Machine-learning estimates, not calculations

{"formula": "hafnon, HfSiO4", "case": "nearest-neighbor pair of interstitial C and a Lu_Si substitution", "xc": "ML-estimated HSE06", "binding energy with pair and constituents neutral [eV]": 3.53}
{"formula": "wurtzite AlN", "case": "complex of arsenic substituting for nitrogen and zirconium in place of one aluminum atom", "xc": "estimated HSE06", "binding energy (positive if they attract) (As_N(+1) + Zr_Al(+1) → As_N–Zr_Al(+2)) [eV]": -0.38}
{"formula": "monoclinic HfO2", "case": "K on Hf's site next to Se on O's site", "xc": "ML-predicted HSE06", "remark": "shallow levels aren't counted", "ε(+3/+1) − E_V [eV]": 1.47}
{"formula": "2H-WSe2", "case": "Ta substituting for W as a nearest neighbour of one Nb atom in place of a host W atom", "xc": "surrogate HSE06", "pair binding energy (Nb_W(-1) + Ta_W(-1) + h⁺ → Nb_W–Ta_W(-1)) [eV]": -0.2}
{"formula": "zinc-blende InP", "case": "first-neighbour pair formed by P occupying one In site and substitutional Fe on the In site", "xc": "surrogate HSE06", "complex binding energy with E_F at the conduction band's bottom [eV]": 0.19}
{"formula": "C", "sg": "Fd-3m", "case": "beryllium substituting for carbon next to an oxygen interstitial", "xc": "estimated HSE06", "association energy for Be_C(-1) + O_i(0) → Be_C–O_i(-1) [eV]": 2.35}
{"formula": "InGaZnO4", "sg": "P2/m", "case": "Ti at a site normally held by Zn adjacent to Fe substituting for Ga, an ordered alloy", "xc": "ML-predicted HSE06", "remark": "shallow levels aren't counted", "ε(+2/+1) above the valence band maximum [eV]": 1.93}
{"formula": "GeO2", "sg": "P3121", "case": "Mo interstitial in charge state +1, α-quartz", "xc": "ML-predicted r2SCAN", "migration enthalpy [eV]": 0.92}
{"formula": "wurtzite ZnO", "case": "Li interstitial as a nearest neighbour of substitutional Ga on the O site", "xc": "ML-HSE06", "remark": "shallow levels aren't counted", "ε(+2/0) above the valence band maximum [eV]": 1.31}
{"formula": "litharge-type SnO", "case": "nearest-neighbor pair of a missing O atom and Mo substituting for Sn", "xc": "ML-estimated HSE06", "binding energy in the neutral charge state [eV]": 0.28}
{"formula": "beta-Ga2O3", "case": "Al on Ga's site next to K on Ga's site", "xc": "ML-estimated HSE06", "remark": "shallow levels aren't counted", "+2/+1 thermodynamic level (from VBM) [eV]": 0.35}
{"formula": "SiC", "sg": "P63mc", "case": "vacancy-mediated In diffusion, 4H, on C's site, paired with a vacancy of C, charge 0", "xc": "estimated r2SCAN", "kinetic barrier to long-range diffusion [eV]": 5.66}
{"formula": "Cu2O", "case": "Ar_int^0, cuprite", "xc": "surrogate HSE06", "migration barrier [eV]": 0.26}
{"formula": "α-Al2O3", "sg": "R-3c", "case": "interstitial O next to interstitial vanadium (V, which isn't a vacancy)", "xc": "ML-HSE06", "remark": "shallow levels aren't counted", "double acceptor level (1-/2-) above Ev [eV]": 7.21}
{"formula": "alpha-GaN", "case": "complex of Na replacing a Ga atom and a Ga atom at an interstitial site", "xc": "ML-estimated HSE06", "remark": "shallow levels aren't counted", "transition level above valence band (+2/+1) [eV]": 0.1}
{"formula": "tetragonal ZrO2", "case": "C_O + V_O complex in charge state -2", "xc": "surrogate r2SCAN", "energy barrier for diffusion (excluding formation) [eV]": 3.51}